Please note that all values here are machine-learned estimates of the indicated method's results, not actual calculations or measurements. Some random noise has been added.

For a dopant-vacancy complex of composition S2MgV in diamond cubic Si (Fd-3m) (remark: all defects neutral), ML-estimated HSE06 gives the total cluster binding energy as 7.71 eV.
Based on ML-estimated HSE06, the binding energy (positive if they attract) (between neutral defects) for a pair made of substitutional tantalum and the tantalum interstitial in Si-I is estimated at about 1.4 eV.
The binding energy (positive if they attract) (between neutral defects) that ML-estimated HSE06 assigns to N on Ge's site next to interstitial vanadium in zinc-blende SiGe (F-43m, an ordered alloy) is about 2.7 eV.
ML-estimated HSE06 | the MgSbV complex in germanium | cluster binding energy (isolated neutral vacancy and dopants minus the neutral cluster) | about 3.6 eV
